Estimated by a model fitted to DFT

[ML-r2SCAN+rVV10] P4/nmm AcOCl(001) on I-42d AgGaSe2(110): work per unit area to separate the interface into two free surfaces = 0.42 J/m2
[ML-r2SCAN+rVV10] YbIn(110) [Pm-3m] on a RbTmO2(10-14) [R-3m] substrate (remark: this method failed a lab check: work of separation): work per unit area to separate the interface into two free surfaces = 1.12 J/m2
[ML-r2SCAN+rVV10] PtSi(100) [Pnma] on a MgB2(10-10) [P6/mmm] substrate: work per unit area to separate the interface into two free surfaces = 3.4 J/m2
[ML-r2SCAN+rVV10] P63/mmc ScTe(10-10) on R-3m Cs2O(0001) (remark: this method failed a lab check: work of separation): work per unit area to separate the interface into two free surfaces = 0.27 J/m2